Learned estimates of DFT results for possibly hypothetical materials (not simulated directly)

compound	symmetry	functional	remark	result
orthorhombic SrY2Pt3	Pnma	ML-r²SCAN	-	ΔHf -1.14 eV atom⁻¹
Sc2HfTaRu4	R-3m	ML-r²SCAN	-	ΔHf -0.75 eV atom⁻¹
Pb(001) on SrF2(111) (fluorite structure)	-	ML-r2SCAN+rVV10	this method failed a lab check	work of separation (WoS) 0.26 J/m²
Al0.5625Ga0.4375N–Al0.25Ga0.75P heterointerface, (0001) orientation, at the in-plane lattice constant of GaN	-	ML-HSE06 with spin–orbit coupling	this method failed a lab check	conduction band lineup (Al0.25Ga0.75P measured from Al0.5625Ga0.4375N) -0.54 eV